Every entry in this file is a machine-learned estimate of what the listed functional would return, not a calculated or measured result. Some random noise has been added.

Using ML-r2SCAN+rVV10, we find that the impurity-modified work of separation for the CuAu(101)-on-Ti-ended TiB2(0001) (aluminium diboride structure) interface carrying O at a coverage of 0.69 ML (remark: this method has passed no lab check, and failed one on pairs that react) is 0.6 J/m2.
The ML-HSE06 pair binding energy (energy of the isolated neutral defects minus that of the neutral pair) for silicon with the F_i defect sitting right next to a single Nb interstitial is 1.1 eV.
At the ML-HSE06 level, the binding energy (separated minus paired, all defects neutral) for the 1NN complex of substitutional Bi with substitutional Re in Ge is about 1.0 eV.
Turning to H on the P sublattice directly beside one Mo atom in place of a host Ga atom in zinc-blende GaP, the ML-HSE06 binding energy (cost of moving the two defects far apart, all species neutral) amounts to about 0.9 eV.
ML-HSE06 | a complex of Ni on a host lattice site and a substitutional Pd atom at nearest-neighbour separation in silicon | binding energy (separated minus paired, all defects neutral) | 0.93 eV
For interstitial Na bound to a single S4V defect in Si (Fd-3m) (remark: all defects neutral), the ML-HSE06 interstitial trapping energy is 2.62 eV.
The ML-r2SCAN value of the best-site segregation energy (interface minus semiconductor interior) for C occupying one Si site at the interface of Cu (fcc) on Si(001) (remark: an idealized interface) is about -0.42 eV.
